Estimated by a model fitted to DFT

Q: What does ML-predicted HSE06 give for substitutional Nb on the Hf sublattice beside C replacing a Hf atom in monoclinic HfO2?
A: The association energy for C_Hf(-2) + Nb_Hf(-1) → C_Hf–Nb_Hf(-3) is 0.38 eV.

Q: What does ML-predicted HSE06 give for Mn on the Ga sublattice paired with Mn at a site normally held by Ga at nearest-neighbour distance in wurtzite GaN [P63mc] (remark: shallow levels aren't counted)?
A: The ε(-1/-2) referenced to the valence band edge is 2.3 eV.

Task: estimate the surrogate r2SCAN result for Br_N with a neighbouring V_N with charge +3 in BN (zinc-blende).
Answer: energy barrier for diffusion (excluding formation) 6.8 eV

Task: estimate the ML-estimated HSE06 result for a nearest-neighbor pair of a Ti atom occupying a Ga site and Te substituting for As in zinc-blende GaAs [F-43m] (remark: shallow levels aren't counted).
Answer: CBM-referenced depth of ε(+2/+1) 1.14 eV